Machine-learning estimates, not calculations

surrogate DFT-HSE06 predicts that Te on Si's site next to interstitial K in 4H-SiC in P63mc (remark: shallow levels aren't counted) has a charge-state transition level (0/+) referenced to the VBM of 3.06 eV. estimated DFT-HSE06 predicts that C on Si's site next to interstitial N in zinc-blende SiGe in F-43m (an ordered alloy) has an E_bind for Fermi energy at the valence band edge (isolated defects minus complex) of 0.84 eV.